CdPd2GeSe2S2 (C2, monoclinic) / ML-r2SCAN / R (below E_g): 0.319
Sr6Mg7F26 (Immm) / ML-HSE06 / R (below E_g): 0.0318
AlScSe3 (Ama2, orthorhombic) / ML-r²SCAN and r²SCAN+rVV10 / R (below E_g): 0.176
Mo3GaO6 (P1, triclinic) / ML-HSE06 / R (below E_g): 0.208
Li4TeO5 (P-1, triclinic) / ML-HSE06 / R (below E_g): 0.075
Sr2Si7Ag6Hg3Te3S19 (P3, trigonal) / ML-r²SCAN and r²SCAN+rVV10 / R (below E_g): 0.186
CuAgB2Se4 (P2221, orthorhombic) / ML-HSE06 / R (below E_g): 0.215
Mg2BaO3 (Immm, orthorhombic) / ML-r2SCAN / R (below E_g): 0.094
RhNb2Ba4O12 (I41/a, tetragonal) / ML-HSE06 / R (below E_g): 0.171
SnCa2Ge3F18 (C2/c, monoclinic) / ML-HSE06 / R (below E_g): 0.0374
Hg2SrCs6O6 (I4122, tetragonal) / ML-HSE06 / R (below E_g): 0.084
Sn2MgO3 (Pcca, orthorhombic) / ML-HSE06 / R (below E_g): 0.176
CuAg3F6 (P21/c, monoclinic) / ML-r²SCAN and HSE06 / R (below E_g): 0.135
Ir4CdSr5O18 (C2, monoclinic) / ML-r2SCAN / R (below E_g): 0.202
MnGe2Se3 (Immm, orthorhombic) / ML-HSE06 / R (below E_g): 0.410
HfGeTe3 (Pnma, orthorhombic) / ML-r²SCAN and r²SCAN+rVV10 / R (below E_g): 0.313
La5Ta2O12 (C2/m) / ML-HSE06 / R (below E_g): 0.126
MgGeBr6 (Cm, monoclinic) / ML-HSE06 / R (below E_g): 0.094
MoFeCa3SO9 (P-1, triclinic) / ML-r2SCAN / R (below E_g): 0.132
manganese tetraborate (P21/m, monoclinic) / ML-HSE06 / R (below E_g): 0.075
Er2CoS2O14Te2 (P-1, triclinic) / ML-HSE06 / R (below E_g): 0.079
BaAg2O4 (I41/a) / ML-HSE06 / R (below E_g): 0.175
Ag3OI (R3, rhombohedral) / ML-HSE06 / R (below E_g): 0.191
CuY2RbSe4 (Cmcm, orthorhombic) / ML-r²SCAN+rVV10 and PBEsol / R (below E_g): 0.214
MgAcB3O7 (Cmme, orthorhombic) / ML-HSE06 / R (below E_g): 0.081
V3Ca5O13 (P63/m, hexagonal) / ML-HSE06 / R (below E_g): 0.080
ordered Hf0.5Ti0.5O2 (I41/a, tetragonal) / ML-HSE06 / R (below E_g): 0.144
TlLiO2 (P63/mmc, hexagonal) / ML-r2SCAN / R (below E_g): 0.156
Ga2Ti3O9 (C2/c, monoclinic) / ML-HSE06 / R (below E_g): 0.149
HfY3O6 (R-3, rhombohedral) / ML-HSE06 / R (below E_g): 0.161
Nd9LiPo6Br12Cl4 (C2, monoclinic) / ML-r²SCAN and r²SCAN+rVV10 / R (below E_g): 0.176
yttrium hydroxide (P63/m, hexagonal) / ML-HSE06 / R (below E_g): 0.071